Values estimated by a neural network for materials that may not exist:

When B on Ga's site in In7GaO12 (space group C2/c) is calculated with ML-r2SCAN with HSE06 band edges (remark: further charges may be stable), the (+/0) thermodynamic transition level above the valence band edge is 1.25 eV.

When interstitial O in Ca3WO6 (space group R-3) is calculated with ML-HSE06 (remark: further charges may be stable), the (+/0) thermodynamic transition level above the valence band edge is 1.48 eV.

When a substitutional Pd atom in Si (space group Fd-3m) is calculated with ML-HSE06 (remark: further charges may be stable), the (+/0) thermodynamic transition level above the valence band edge is 0.28 eV.

When Al on Bi's site in GdNiBi (space group F-43m) is calculated with ML-r2SCAN with HSE06 band edges (remark: further charges may be stable), the (+/0) thermodynamic transition level above the valence band edge is 0.01 eV.

We ran ML-DD-RSH-CAM on Ti incorporated on the Al sublattice in CNAS (NbAl3Ca3Si2O14) (remark: further charges may be stable) and found that its (+/0) thermodynamic transition level above the valence band edge is 5.45 eV.

We ran ML-HSE06 on an As-on-Cs antisite in CaSrCs2As2 (space group P-4m2) (remark: further charges may be stable) and found that its (+/0) thermodynamic transition level above the valence band edge is 0.63 eV.

We ran ML-r2SCAN+rVV10 with HSE06 band edges on N on Se's site in TeSe (space group P1) (remark: further charges may be stable) and found that its (+/0) thermodynamic transition level above the valence band edge is 0.07 eV.

When Sn on In's site in Ag2InGaS4 (space group I-4) is calculated with ML-r2SCAN+rVV10 with HSE06 band edges (remark: further charges may be stable), the (+/0) thermodynamic transition level above the valence band edge is 1.61 eV.

We ran ML-HSE06 on In incorporated on the Mg sublattice in ScMgON (space group Pmc21) (remark: further charges may be stable) and found that its (+/0) thermodynamic transition level above the valence band edge is 3.13 eV.

When O incorporated on the P sublattice in InCdPS (space group R3m) is calculated with ML-HSE06 (remark: further charges may be stable), the (+/0) thermodynamic transition level above the valence band edge is 1.51 eV.

We ran ML-HSE06 on a K-on-Cu antisite in K2Cu2SeS3 (space group C2) (remark: further charges may be stable) and found that its (+/0) thermodynamic transition level above the valence band edge is 0.33 eV.

When N vacancy in CdGa4N4O (space group R3m) is calculated with ML-r2SCAN with HSE06 band edges (remark: further charges may be stable), the (+/0) thermodynamic transition level above the valence band edge is 2.01 eV.

When a vanadium monovacancy in V2Pt2K2OS7 (space group Pmn21) is calculated with ML-DD-RSH-CAM (remark: further charges may be stable), the (+/0) thermodynamic transition level above the valence band edge is 0.93 eV.

We ran ML-HSE06 on W incorporated on the Nb sublattice in Nb2Ba2O7 (space group Cmc21) (remark: further charges may be stable) and found that its (+/0) thermodynamic transition level above the valence band edge is 3.74 eV.

When In incorporated on the Cd sublattice in ordered CdTe0.25Se0.75 (space group P-43m) is calculated with ML-HSE06 (remark: further charges may be stable), the (+/0) thermodynamic transition level above the valence band edge is 1.40 eV.

We ran ML-r2SCAN+rVV10 with HSE06 band edges on O on Zn's site in Zn2OS (space group P-4m2) (remark: further charges may be stable) and found that its (+/0) thermodynamic transition level above the valence band edge is 0.71 eV.

We ran ML-r2SCAN with HSE06 band edges on Si incorporated on the Al sublattice in AlSbO4 (space group P21/c) (remark: further charges may be stable) and found that its (+/0) thermodynamic transition level above the valence band edge is 3.70 eV.

We ran ML-HSE06 on Mg incorporated on the Cu sublattice in In3CuP2Te2 (space group P-4m2) (remark: further charges may be stable) and found that its (+/0) thermodynamic transition level above the valence band edge is 0.80 eV.

We ran ML-r2SCAN with HSE06 band edges on C incorporated on the O sublattice in pyrochlore Sn2Lu2O7 (remark: further charges may be stable) and found that its (+/0) thermodynamic transition level above the valence band edge is 2.91 eV.

When P incorporated on the Si sublattice in La2Si2O7 (space group C2/m) is calculated with ML-HSE06 (remark: further charges may be stable), the (+/0) thermodynamic transition level above the valence band edge is 5.32 eV.

When Fe incorporated on the Mg sublattice in Zr2MgSr2SiN6 (space group Pm) is calculated with ML-HSE06 (remark: further charges may be stable), the (+/0) thermodynamic transition level above the valence band edge is 1.41 eV.

We ran ML-HSE06 on S on P's site in InP (space group P63mc) (remark: further charges may be stable) and found that its (+/0) thermodynamic transition level above the valence band edge is 1.47 eV.

We ran ML-r2SCAN with HSE06 band edges on Fe incorporated on the Mg sublattice in MgGd2O4 (space group P21/m) (remark: further charges may be stable) and found that its (+/0) thermodynamic transition level above the valence band edge is 3.05 eV.

We ran ML-DD-RSH-CAM on W incorporated on the Ga sublattice in ordered Ga1.5Al0.5O3 (space group P21/c) (remark: further charges may be stable) and found that its (+/0) thermodynamic transition level above the valence band edge is 5.22 eV.

We ran ML-HSE06 on the Be self-interstitial in Be3HgSe4 (space group Pmn21) (remark: further charges may be stable) and found that its (+/0) thermodynamic transition level above the valence band edge is 1.95 eV.

We ran ML-r2SCAN with HSE06 band edges on an interstitial H atom in CrMgO4 (space group Cmcm) (remark: further charges may be stable) and found that its (+/0) thermodynamic transition level above the valence band edge is 2.29 eV.

When Ca incorporated on the Cu sublattice in Al3CuP2Se2 (space group P-4m2) is calculated with ML-HSE06 (remark: further charges may be stable), the (+/0) thermodynamic transition level above the valence band edge is 1.89 eV.

We ran ML-r2SCAN+rVV10 with HSE06 band edges on La incorporated on the Ag sublattice in In2AgPSe2 (space group I-4m2) (remark: further charges may be stable) and found that its (+/0) thermodynamic transition level above the valence band edge is 0.85 eV.

We ran ML-r2SCAN+rVV10 with HSE06 band edges on H incorporated on the Se sublattice in InAgBaSe3 (space group P21/m) (remark: further charges may be stable) and found that its (+/0) thermodynamic transition level above the valence band edge is 1.03 eV.

When V on Gd's site in Rb3Gd(PS4)2 (space group P21) is calculated with ML-r2SCAN with HSE06 band edges (remark: further charges may be stable), the (+/0) thermodynamic transition level above the valence band edge is 0.81 eV.

We ran ML-DD-RSH-CAM on Al incorporated on the Mg sublattice in Mg2BaP2 (space group P-3m1) (remark: further charges may be stable) and found that its (+/0) thermodynamic transition level above the valence band edge is 1.96 eV.

We ran ML-HSE06 on the O self-interstitial in Ac2Pb2O7 (space group C2/c) (remark: further charges may be stable) and found that its (+/0) thermodynamic transition level above the valence band edge is 0.96 eV.